Neither calculated nor measured, every value below is a machine-learned model's estimate of what the named method would find. Some random noise has been added.

Density functional theory with ML-predicted r2SCAN+rVV10 puts the work of adhesion (energy per area to part the interface into relaxed surfaces, leaving the impurity where the energy is lower) for the Co(0001)/rock salt-type TiC(110) boundary decorated with 2.8 atoms of F per square nanometre (remark: this method has passed no lab check, and failed one on pairs that react) at 2.9 J/m².
Question: For LiTaO3(10-10) (lithium niobate structure) covered first with O at a dose of 1.2e15 cm^-2 and then with Ir(001) (remark: not checked against measurements), what is the relaxed separation energy per unit area in ML-predicted r2SCAN? Answer: 0.24 J/m2.
The predicted defect-pair binding energy for H on the O sublattice and Bi on the O sublattice in adjacent positions in the rutile TiO2 lattice (remark: all defects neutral), using ML-predicted HSE06, is 0.2 eV.
For a system consisting of Ag(111) bonded to tugarinovite-type MoO2(010) with an amount of Mg equivalent to 1/4 ML in between (remark: not checked against measurements), the ML-predicted r2SCAN impurity-modified work of separation is 1.0 J/m2.
In this work, the pair binding energy for the first-neighbour pair formed by Pt substituting for Sr and a vacant Ti site in tetragonal SrTiO3 (remark: all defects neutral) at the ML-predicted HSE06 level is about 3.8 eV.
Note that the ML-predicted HSE06 pair binding energy (neutral charge states, negative if unbound) for Hf substituting for Si and one Cd atom in place of a host Si atom on neighbouring sites in Si (Fd-3m) is 0.6 eV.
Method: ML-predicted HSE06; property: binding energy (energy released when two neutral defects form a neutral pair); structure: a pair of adjacent defects in monolayer MoTe2 comprising an added Ru atom on top of the layer and Ru occupying one Te site; value: 1.38 eV.
The binding energy (drop in energy from two distant neutral defects to one neutral pair) that ML-predicted HSE06 assigns to a defect pair in rutile TiO2 with the vanadium-on-Ti substitution next to Sb on the O sublattice is about 1.49 eV.
